Calculated results with some random noise added

Q: What does approximate r2SCAN give for the interstitial N atom with charge 0 in AlAs (zinc-blende, unpaired electrons: 1)?
A: The long-range migration barrier (in all three dimensions) is 1.01 eV.

Task: estimate the approximate r2SCAN result for Li_int carrying total charge +1 in Y3Al5O12 (Ia-3d) (garnet).
Answer: migration energy (in all three dimensions) 0.09 eV